# ML estimates for materials that may not exist (not calculations)

Q: What does ML-r2SCAN meta-GGA give for Pd₅RhBi in #123?
A: The interband ε2 (3 eV) is 12.0.

Q: What does ML-r2SCAN meta-GGA give for Mn₄CoPb₂ in #140?
A: The interband ε2 (3 eV) is 15.0.

Task: estimate the ML-r2SCAN meta-GGA result for Gd₄MgRu₃ in #123.
Answer: interband ε2 (3 eV) 13.1

Task: estimate the ML-r2SCAN meta-GGA result for ZrPtMnAl in #216.
Answer: interband ε2 (3 eV) 14.9